| formula | theory | remark | result |
|---|---|---|---|
| amorphous Al63Si30Ta7 oxide | ML-r2SCAN | a learned potential made the glass | predicted E_g (with band tails) 4.2 eV |
| amorphous 44.2La₂O₃·22.5Al₂O₃·33.3SiO₂ | ML-r2SCAN | a learned potential made the glass | predicted E_g (with band tails) 4.3 eV |
| amorphous Al₀.₆₂Si₀.₃₂Ti₀.₀₆O₁.₄₇₂N₀.₁₄₆ | ML-r2SCAN | a learned potential made the glass | predicted E_g (with band tails) 2.8 eV |
| amorphous 64.9SiO₂·20.9Y₂O₃·14.2Sc₂O₃ | ML-HSE06 | a learned potential made the glass | predicted E_g (with band tails) 5.7 eV |
| amorphous Ga₁₃Ge₂₇Se₆₀ | ML-HSE06 | a learned potential made the glass | predicted E_g excluding tail states 2.2 eV |
| amorphous 39.8La₂O₃·28.3Sc₂O₃·23SiO₂·8.8Ta₂O₅ | ML-HSE06 | a learned potential made the glass | predicted E_g (with band tails) 5.2 eV |
| amorphous Ga₆Ge₂₁Se₇₃ | ML-r2SCAN+D3 | a learned potential made the glass | predicted E_g excluding tail states 1.7 eV |
| amorphous Si56Ta38Y6 oxynitride with 23% N | ML-HSE06 | a learned potential made the glass | predicted E_g (with band tails) 3.6 eV |
| amorphous Al32Ta32Si20La16 oxide | ML-HSE06 | a learned potential made the glass | predicted E_g (with band tails) 5.2 eV |
| amorphous Si38Al33Mg29 oxide | ML-HSE06 | a learned potential made the glass | predicted E_g (with band tails) 5.3 eV |
| amorphous Sc₀.₄Si₀.₃₅Ti₀.₂₅O₁.₃₃₂N₀.₃₁₂ | ML-HSE06 | a learned potential made the glass | predicted E_g (with band tails) 3.6 eV |
| amorphous Pd87Ti13 oxynitride with 18% N | ML-r2SCAN | a learned potential made the glass | predicted E_g (with band tails) 2.0 eV |